Surrogate-model predictions

Formula	Case	Method	Remark	+2/+1 thermodynamic level (from VBM) [eV]
θ-Al2O3	vacant Al site with the Ni_i defect as its nearest neighbour	ML-HSE06	shallow levels aren't counted	0.85